According to ML-DFT-r2SCAN, orthorhombic bismuth indate (space group Pmc2₁, orthorhombic) has a maximum e33 over all directions of 3.32 C/m².
At the ML-DFT-r2SCAN level, orthorhombic Ga₅Ir₆Ta (space group Cmmm, orthorhombic) shows an ε1 at 633 nm of 6.8.
At the ML-DFT-r2SCAN level, orthorhombic La₄O₄Te₃ (space group Amm2, orthorhombic) shows a C33 of 83 GPa.
According to ML-r2SCAN+rVV10 with HSE06 band edges, cubic La₂Hf₂O₇(110) on top of hexagonal Si₃N₄(101̄0) has a CBO (La₂Hf₂O₇ − Si₃N₄) of -1.34 eV.
According to ML-DFT-r2SCAN, monoclinic Ir₂ScSr₂ (space group C2/c, monoclinic) has a reflectance at the dip minimum of 42.3 %.
According to ML-DFT-HSE06, monoclinic O₆RbSn₂Y (space group C2/c, monoclinic) has a predicted minimum direct band gap of 4.25 eV.
At the ML-r2SCANh level, BiDyO3 (space group Pna21) shows a crystal density of 9.00 g cm⁻³.
According to ML-DFT-r2SCAN, tetragonal Al₃Cu₂PdRhZn (space group P4/nmm, tetragonal) has an E of 158 GPa.
According to ML-DFT-r2SCAN, Y5C (space group R-3m) has a daylight transmittance of a 10 nm film of 33.0 %.
According to ML-DFT-r2SCAN, a (010)-oriented surface of monoclinic Lu₂Mn₂O₇ (space group C2/m, monoclinic) has an isotropic part of the surface stress tensor (positive for tension) of 0.47 N/m.
At the ML-DFT-r2SCAN level, tetragonal InPt₅Sb (space group P4/mmm, tetragonal) shows a C33 of 269 GPa.
According to ML-r2SCAN+rVV10 with HSE06 band edges, P4/mmm TiAl(101) on Ama2 Sr2GeSe4(100) (remark: this method failed a lab check) has a hole barrier height of 2.11 eV.